Estimates, from a fitted model

For each compound: ML-estimated band gap [eV]; ML-estimated Debye temperature [K]
Ba1.764H2.529I0.75Br0.25 3.06 206
Gd1.22Sc0.78Se3 1.15 245
C0.95Si0.05SeN 3.05 169
Ag4Bi5S10 0.70 180
Ba1.88Nb15O31.94S0.06 0.50 499
Ag1.95Na0.05ZnAlF7 4.66 328
Ga0.72Fe1.28O3 2.14 585
SnIO 2.22 161
Ru0.25Pd0.75S2 (P42/mnm) 0.64 295
DyTe2Tl (I-42d) 0.89 154
Cu1.4Cd1.6InS4 1.79 243
Rb3Cu3Pb2I13 1.83 107
Ag2GeO3 1.96 231
I0.99F0.01S1.95 2.09 138
V4SiSe8 0.36 275
BeFe2O4 2.02 658